Learned estimates of DFT results for possibly hypothetical materials.

With ML-r²SCAN, we obtain for Co alloyed with Pt (T = 450 K) a free energy of segregation to grain boundaries of -0.31 eV.